ML-r2SCAN+rVV10 predicts that the Cd_Sb–Sb_Cd double antisite in CdSb2F8 (C2/m) (charge: 0) has an energy to exchange two nearby atoms of 1.12 eV.
ML-r²SCAN predicts that Ti and Zn on each other's sites in Zn2Pt5Ti (Pbam) (charge: 0) has an energy to exchange two nearby atoms of 0.38 eV.
ML-r²SCAN predicts that Ca and Cu on each other's sites in Ca2CuO3 (Immm) (charge: 0) has an energy to exchange two nearby atoms of 3.50 eV.
ML-r²SCAN predicts that B and In on each other's sites in Au2InBS4 (I-4) (charge: 0) has an energy to exchange two nearby atoms of 0.61 eV.
ML-r²SCAN gives the Ta_Au–Au_Ta double antisite in TiTa2Au (P4mm) (charge: 0) an energy to exchange two nearby atoms of 1.14 eV.
ML-r²SCAN gives the Ge_Co–Co_Ge double antisite in La3Co4Ge4 (I4/mmm) (charge: 0) an energy to exchange two nearby atoms of 1.55 eV.
ML-r²SCAN gives the Cu_Zn–Zn_Cu double antisite in Ba8Zn20Cu15O5 (P-3m1) (charge: 0) an energy to exchange two nearby atoms of -0.09 eV.
ML-r²SCAN predicts that Fe and Al on each other's sites in PrAl2Fe5Si6 (P4/mmm) (charge: 0) has an energy to exchange two nearby atoms of 2.26 eV.